Estimates, from a fitted model

Columns: ML-estimated band gap [electron-volts]; ML-estimated tensile modulus [GPa]; ML-estimated compression modulus [GPa]
Ba2LaTaO6, 4.48, 126, 130
AlPb2Se3O11 (P21/c), 4.22, 60, 47.6
Ba5(AlS4)2, 3.70, 58, 44.0
S2F, 2.88, 16.1, 10.4
NaLaGeSe4, 2.38, 37.2, 28.1
Ca2TiSi4O12, 4.41, 169, 124
Ho0.02V1.98S5, 0.81, 56, 36.4
ZnNi2(AsO4)2, 3.73, 139, 112
PrAuO3, 2.25, 139, 125
LiMgVS4 (Cmcm), 1.48, 49.2, 41.6
Hg3Bi4Te9, 0.31, 44.3, 35.3
Te4GeSn2, 0.21, 41.7, 30.6
Cs4HgCl6, 4.35, 13.8, 13.1
Li0.75Na0.25ScSi2O6 (C2/c), 6.86, 155, 107
Ir0.58Co0.36Se1.8S0.2 (Pa-3), 0.47, 121, 105
Ca5B3BrO9 (C2221), 5.91, 95, 86